A fitted model's guesses (not first-principles results)

BaSr2AlS4F (I4/mcm), (112) surface, from the bulk band edges
functional: ML-HSE06
E_vac − E_VBM: 5.03 eV

monoclinic AgBO₂ (C2/c), (131̄) surface, from the bulk band edges
functional: ML-r²SCAN+rVV10
E_vac − E_VBM: 5.61 eV

monoclinic GeS₂ (C2/m), (110) surface, from the bulk band edges
functional: ML-HSE06
E_vac − E_VBM: 6.86 eV

monoclinic Fe₈O₉(OH)₆ (C2), (201̄) surface, from the bulk band edges
functional: ML-HSE06
E_vac − E_VBM: 7.27 eV

tetragonal ZnH₅B₉Br₅Rb (P4/nmm), (102) surface, from the bulk band edges
functional: ML-HSE06
E_vac − E_VBM: 7.32 eV

rhombohedral FeAlO₃ (R3̄), (0001) surface, from the bulk band edges
functional: ML-HSE06
E_vac − E_VBM: 6.49 eV

orthorhombic Sr₄AlRuO₈ (Cmmm), (110) surface, from the bulk band edges
functional: ML-HSE06
E_vac − E_VBM: 4.68 eV

tetragonal Ca₅PoSe₄ (I4/m), (310) surface, from the bulk band edges
functional: ML-r2SCAN
E_vac − E_VBM: 4.49 eV

Nb3VP4F40 (P63/m), (11-20) surface, from the bulk band edges
functional: ML-r²SCAN+rVV10
E_vac − E_VBM: 10.28 eV

SrWO4 (P2/c), (010) surface, from the bulk band edges
functional: ML-r2SCAN
E_vac − E_VBM: 7.43 eV

cubic K₂GeH₆ (Fm3̄m), (210) surface, from the bulk band edges
functional: ML-HSE06
E_vac − E_VBM: 4.72 eV

cubic CsRaAs (F4̄3m), (211) surface, from the bulk band edges
functional: ML-HSE06
E_vac − E_VBM: 2.42 eV

KPdAsS4 (I4/mcm), (112) surface, from the bulk band edges
functional: ML-r²SCAN+rVV10
E_vac − E_VBM: 5.72 eV

spinel ZnRh₂O₄, (111) surface, from the bulk band edges
functional: ML-r2SCAN
E_vac − E_VBM: 4.31 eV

tetragonal SrZn₃Se₄ (I4̄2m), (102) surface, from the bulk band edges
functional: ML-HSE06
E_vac − E_VBM: 5.68 eV

Sc3InO6 (R3), (01-12) surface, from the bulk band edges
functional: ML-r2SCAN
E_vac − E_VBM: 6.07 eV

Ba2ZnN2 (I4/mmm), (110) surface, from the bulk band edges
functional: ML-HSE06
E_vac − E_VBM: 3.19 eV

CrInF6 (R-3), (10-14) surface, from the bulk band edges
functional: ML-HSE06
E_vac − E_VBM: 10.23 eV

tetragonal AgInTiO₄ (I4̄), (100) surface, from the bulk band edges
functional: ML-r2SCAN
E_vac − E_VBM: 6.89 eV

In2SiTe (I-42d), (101) surface, from the bulk band edges
functional: ML-r²SCAN+rVV10
E_vac − E_VBM: 4.82 eV

orthorhombic CaAl₄S₇ (Pmn2₁), (110) surface, from the bulk band edges
functional: ML-r2SCAN
E_vac − E_VBM: 6.95 eV

trigonal CdBr₂ (P3̄m1), (101̄0) surface, from the bulk band edges
functional: ML-HSE06
E_vac − E_VBM: 8.01 eV

triclinic ordered K₀.₂₅Na₀.₇₅TaSi₂O₇ (P1), (120) surface, from the bulk band edges
functional: ML-HSE06
E_vac − E_VBM: 8.74 eV

cubic FrSm₃F₁₀ (Fm3̄m), (111) surface, from the bulk band edges
functional: ML-HSE06
remark: 4f levels left out
E_vac − E_VBM: 9.55 eV